gittinsite (CaZrSi₂O₇), La at the Si position (La_Si), in the growth limit that most favours this defect by ML-r2SCAN with HSE06 band edges (remark: further charges may be stable) -> formation energy with Fermi level in mid gap 2.62 eV
CaTe₂O₅ (P2₁/c), Li at the Ca position (Li_Ca), in the growth limit that most favours this defect by ML-r2SCAN with HSE06 band edges (remark: further charges may be stable) -> formation energy with Fermi level in mid gap 0.25 eV
Sr₄Bi₄ClO₈F₃ (C222), Cl-site vacancy (V_Cl), in the growth limit that most favours this defect by ML-r2SCAN with HSE06 band edges (remark: further charges may be stable) -> formation energy with Fermi level in mid gap -0.02 eV
Fe₃Al₂Si₃ (iron aluminum silicide) (P1̄), Cu at an interstitial site (Cuᵢ), in the growth limit that most favours this defect by ML-r2SCAN with HSE06 band edges (remark: further charges may be stable) -> formation energy with Fermi level in mid gap 2.26 eV